interface between Zr2Cu and Ge (111)
functional: ML-r2SCAN with HSE06 band edges
remark: this method failed a lab check
barrier height Φ_Bn: 0.47 eV

fluorite-type NiSi2 (111) grown on rhombohedral PdCoO2 (01-12)
functional: ML-r2SCAN+rVV10
remark: this method failed a lab check
ideal work of separation: 2.23 J/m^2